Neural-network predictions for real and hypothetical materials (not simulated directly).

## Hg2 O2 S1 (space group Pnma, #62)
ML-r2SCAN+SOC results
valence spin splitting coefficient α: 0.0000 eV Å

## As7 B2 Lu1 Zr14 (space group Fm-3m, #225)
ML-r2SCAN meta-GGA results
interband ε2 (1 eV): 32.6

## CsZrPt3Au intermetallic (space group C2/m, #12)
ML-r2SCAN+rVV10 results
states at Fermi level: 0.440 per eV per atom

## magnesium cyanamide (space group R-3m, #166)
ML-r2SCAN meta-GGA results
mean sound speed: 4.19 km/s